ML estimates:

| Formula | Symmetry | System | Functional | Remark | Result |
|---|---|---|---|---|---|
| Cd<sub>3</sub>ZnBeO<sub>5</sub> | Immm, No. 71 | - | ML-r2SCAN | - | mean lattice thermal conductivity with one isotope of each element at 300 K by the Boltzmann equation in r2SCAN 3.6 W/(m K) |
| amorphous Zr84Nb16 oxide | - | - | ML-r2SCAN | a learned potential made the glass | static dielectric constant 24.4 |
| Te<sub>30</sub>Sb<sub>29</sub>Ge<sub>22</sub>Se<sub>19</sub> glass | - | - | ML-r2SCAN+D3 | a learned potential made the glass | predicted gap without tail states 1.05 eV |
| SrCoIO6 | P312 | - | ML-r2SCAN | - | hole mass 13.1 m_e |
| Se<sub>57</sub>Sb<sub>33</sub>Si<sub>10</sub> glass | - | - | an ML model of a learned potential | - | density 4.64 g/cm³ |
| Ir(111) on Ca-ended CaSnO3(010) (orthorhombic perovskite structure) | - | - | ML-r2SCAN+rVV10 | this method failed a lab check | work of separation 1.13 J/m² |
| amorphous Te83Bi17 oxide | - | - | ML-r2SCAN+rVV10 | a learned potential made the glass | formation energy -1.14 eV/atom |
| ZrSrO<sub>3</sub> | R-3, No. 148 | (0001) surface plane | ML-r2SCAN | - | ionization potential 3.59 eV |
| SnMn<sub>5</sub>O<sub>12</sub> | C2/m, No. 12 | - | ML-r2SCAN+U | without LO-TO splitting | highest zone-center phonon frequency 647 cm⁻¹ |
| Pd(111) coating on paratellurite-structured TeO<sub>2</sub>(100) | - | - | ML-r2SCAN+rVV10 with HSE06 band edges | - | electron barrier 2.15 eV |
| Ta<sub>2</sub>ZnN<sub>4</sub> | Ima2, No. 46 | (101) surface plane, from the bulk band edges | ML-r2SCAN | - | ionization potential 5.33 eV |
| Er5Si3 on AlGaSb2(110) | - | - | ML-r2SCAN | - | interface energy -0.11 J/m² |
| RuO<sub>2</sub>(110)/single-layer GaTe junction | - | - | ML-r2SCAN+rVV10 with HSE06 band edges | this method failed a lab check | electron barrier 1.40 eV |
| Cu<sub>3</sub>Al<sub>2</sub>F<sub>15</sub> | Pnma, No. 62 | - | ML-r2SCAN+U+rVV10 | - | predicted band gap 1.53 eV |
| Ge/Si0.625Ge0.25Sn0.125 on Si0.5Ge0.5(001) | - | - | ML-HSE06 with spin–orbit coupling | this method failed a lab check | hole barrier from the first layer into the second 0.36 eV |
| Zr<sub>3</sub>La<sub>2</sub>O<sub>9</sub> | P-3c1, No. 165 | (01-13) surface plane | ML-r2SCAN | - | surface energy 1.12 J/m² |